Within ML-r2SCAN+rVV10, PtSe4Sn (C2/m, monoclinic) is found to have a ΔHf of -0.46 eV/atom.

Within ML-DFT-r2SCAN, O2PbPd5Sn2Te4 (I4/mmm, tetragonal) is found to have a ΔHf of -0.59 eV/atom.

Within ML-r2SCAN+U, MnO(SO4) (P-1) is found to have a ΔHf of -1.53 eV/atom.

C4H4N2O3 (P21/c) was studied in ML-r2SCAN+rVV10, where its ΔHf equals -0.35 eV/atom.

Within ML-DFT-r2SCAN, CaLa2Si2 (R-3m, rhombohedral) is found to have a ΔHf of -0.63 eV/atom.

Within ML-DFT-r2SCAN, AlCoNiZn (F222, orthorhombic) is found to have a ΔHf of -0.31 eV/atom.

F7MnRbZn2 (C2/c, monoclinic) was studied in ML-r2SCAN+U+rVV10, where its ΔHf equals -2.80 eV/atom.

Within ML-DFT-PBEsol, MgTi4C2N3 (R-3m) is found to have a ΔHf of -1.37 eV/atom.

Within ML-r2SCAN+rVV10, KAu (Fm-3m) is found to have a ΔHf of -0.17 eV/atom.

As3Br2Cd3Hg3I (I-42m, tetragonal) was studied in ML-r2SCAN+rVV10, where its ΔHf equals -0.33 eV/atom.

Within ML-DFT-r2SCAN, Al9Fe6Mn3Nb4Ni2 (I4/mmm, tetragonal) is found to have a ΔHf of -0.32 eV/atom.

Within ML-r2SCAN+rVV10, Ag5SbTe4 (C2/m, monoclinic) is found to have a ΔHf of -0.02 eV/atom.

AlNaO5Te (C2/c, monoclinic) was studied in ML-DFT-r2SCAN, where its ΔHf equals -2.00 eV/atom.

ordered MgSe0.25Te0.75 (I-42m, tetragonal) was studied in ML-r2SCAN+rVV10, where its ΔHf equals -1.12 eV/atom.

CrMoNi3Pd3 (R-3m, rhombohedral) was studied in ML-DFT-r2SCAN, where its ΔHf equals 0.00 eV/atom.

Within ML-r2SCAN+U, ordered CeOI0.5Cl0.5 (P4mm, tetragonal) is found to have a ΔHf of -3.25 eV/atom.

CoFeMnRh (F-43m, cubic) was studied in ML-DFT-r2SCAN, where its ΔHf equals -0.21 eV/atom.

Within ML-r2SCANh, MgNa4O9S2 (P4_2/mcm, tetragonal) is found to have a ΔHf of -2.06 eV/atom.

Within ML-DFT-r2SCAN, ScCl3 (P-31m) is found to have a ΔHf of -2.46 eV/atom.

Within ML-DFT-PBEsol, ordered Hf0.2Zr0.8C (I4/mmm, tetragonal) is found to have a ΔHf of -0.93 eV/atom.

Within ML-r2SCAN+rVV10, Hg4LaTe5 (R-3m, rhombohedral) is found to have a ΔHf of -0.47 eV/atom.

Within ML-DFT-r2SCAN, Al2Cd2O9Ta2 (P-3c1, trigonal) is found to have a ΔHf of -2.66 eV/atom.

BeLa3S7Ti (P6_3, hexagonal) was studied in ML-DFT-r2SCAN, where its ΔHf equals -2.09 eV/atom.

Within ML-DFT-r2SCAN, BrEu2O2 (C2/m, monoclinic) is found to have a ΔHf of -2.97 eV/atom.